## strontium manganese copper chloride Sr2Mn3Cu2Cl14 (No. 2)
ML-HSE06 results
estimated energy gap: 1.82 eV

## MgGeBi2 (R-3m), (01-18) surface
ML-r2SCAN+rVV10 results
work function: 4.13 eV